Note: every value here is a machine-learned estimate of the named method's result; none was calculated or measured. Some random noise has been added.

Note that the ML-predicted r2SCAN interfacial work of separation for the Cr(110)/rock salt-type NbN(110) stack with 3.1e14 O atoms per square centimetre between the layers (remark: not checked against measurements) is 3.1 J/m2.
The predicted dopant segregation energy (best interface site relative to the semiconductor interior, negative if the interface is preferred) for one In atom in place of a host Ge atom placed at the V-on-Ge(001) interface (remark: an idealized interface), using ML-predicted r2SCAN, is -0.99 eV.
The pair binding energy that ML-predicted HSE06 assigns to a single Al atom replacing Si paired with the Nb_Ge substitutional defect at nearest-neighbour distance in SiGe (remark: all defects neutral) is 0.9 eV.
Note on the In4V complex in Ge (Fd-3m) with a single Ru interstitial attached: capture energy (drop in energy on adding one neutral interstitial to the neutral cluster) with ML-predicted HSE06 is 1.98 eV.
The short answer is that the ML-predicted HSE06 binding energy (cost of moving the two defects far apart, all species neutral) for Ag occupying one Ge site paired with a single Zn interstitial at nearest-neighbour distance in germanium is about 1.6 eV.
